Surrogate-model predictions for materials that may not exist (not first-principles results)

[ML-r²SCAN+D3] amorphous silicon-antimony-tellurium-sulfur (14 at.% Si, 7 at.% Sb, 54 at.% Te and 25 at.% S) (remark: a learned potential made the glass): energy of formation per atom = -0.2 eV per atom
[ML-r²SCAN+rVV10] SnPd2S (No. 187): predicted electronic band gap = 0.0 eV
[ML-r²SCAN+rVV10] amorphous molybdenum-silicon-hydrogen (18 at.% Mo, 23 at.% Si and 59 at.% H, 2.104 g/cm3) (remark: a learned potential made the glass): ΔE_form = 0.1 eV per atom
[ML-r²SCAN+rVV10] Ge15Cu17F3O4 (No. 2): predicted electronic band gap = 0.0 eV
[ML-r2SCAN] MgPt5Rh2 (No. 139): K0 = 234 GPa
[ML-HSE06] AgSrP (No. 194), point defect C_P (remark: further charges may be stable): (1−/0) acceptor level above the valence band = 0.0 eV
[ML-r2SCAN] V2Mo (I4/mmm), (114) surface: work function Φ = 4.1 eV
[ML-r2SCAN] ORu4 (No. 166), (10-17) surface: work function Φ = 4.9 eV
[ML-r2SCAN] NdP3O9·3H2O (No. 174): valence-band hole effective mass = 15 m_e
[ML-r2SCAN] UDyO4 (No. 141), (112) surface: surface formation energy = 0.9 J m⁻²
[ML-r²SCAN+rVV10] MnCa2S3 (No. 63): average electron effective mass = 0.7 m_e
[ML-r2SCAN] a-SiO2/a-HfO2 (oxide layer: 75% Sm + 25% Na) (remark: a learned potential made the glass; this method failed a lab check; the HfO2 is largely crystalline): Vth shift = -0.87 V
[ML-r2SCAN] CuSmO2 (No. 166), (10-17) surface: surface formation energy = 1.0 J m⁻²
[ML-r2SCAN] Ba4Sb2Te (I-42d), (101) surface: ionisation energy = 3.2 eV
[ML-HSE06] Li4PoO4 (No. 63): predicted electronic band gap = 3.3 eV
[ML-HSE06] Ba3BiInO6 (R-3c), (11-26) surface, from the bulk band edges: ionisation energy = 4.0 eV